Machine-learning estimates, not calculations

surrogate r2SCAN gives I<sub>i</sub> migration in ordered crystalline InGaZnO<sub>4</sub> (singly positive) a migration barrier of 0.66 eV.
ML-estimated HSE06 predicts that Ag<sub>i</sub> migration in monoclinic HfO<sub>2</sub> (net charge 0) has a migration barrier of 2.1 eV.
estimated HSE06 predicts that Be migration by the interstitial mechanism in GaSb [F-43m] (zinc-blende, charge +2) has a migration barrier of 0.59 eV.
estimated r2SCAN predicts that W<sub>i</sub> migration in bixbyite Sc<sub>2</sub>O<sub>3</sub> (doubly positive) has a migration barrier of 2.34 eV.
ML-estimated r2SCAN gives Ta<sub>i</sub> migration in zircon-type ZrSiO<sub>4</sub> (triply positive) a migration barrier of 0.57 eV.
surrogate HSE06 gives Br migration by the interstitial mechanism in LaAlO3 [R-3c] (rhombohedral, charge +1) a migration barrier of 1.55 eV.
ML-estimated HSE06 gives diffusion of carbon-site niobium via carbon vacancies in 3C-SiC (net charge +4) a migration barrier of 5.92 eV.
surrogate r2SCAN predicts that Fe<sub>i</sub> migration in tetragonal SnO (singly positive) has a migration barrier of 0.52 eV.
surrogate r2SCAN gives diffusion of titanium-site manganese via titanium vacancies in hcp Ti a migration barrier of 0.7 eV.
surrogate r2SCAN predicts that C migration by the interstitial mechanism in SiO2 [P3221] (α-quartz, charge -2) has a migration barrier of 2.06 eV.
ML-predicted HSE06 predicts that I<sub>i</sub> migration in β-Si<sub>3</sub>N<sub>4</sub> (singly positive) has a migration barrier of 0.26 eV.
ML-r2SCAN gives S migration by the vacancy mechanism in C [Fd-3m] (diamond-cubic, on C's site, paired with a vacancy of C, charge -2) a migration barrier of 7.36 eV.